Task: estimate the ML-HSE06 with spin-orbit coupling where it matters, over all directions result for CSnO₄ [Cmmm, No. 65].
Answer: mean electron mass 0.41 electron masses

Q: What does ML-DFT (r2SCAN) give for CsAl₃As₆O₂₀ [Aea2, No. 41]?
A: The mean electron mass is 0.53 electron masses.